Output of a DFT surrogate for real and hypothetical materials:

crystal & symmetry & system & theory & remark & transition level above valence band (+1/0) [eV] \\
\hline
Cs$_2$SnSb$_2$ & Ibam, orthorhombic & Ga substitutional on Sn & ML-DD-RSH-CAM & further charges may be stable & 0.34 \\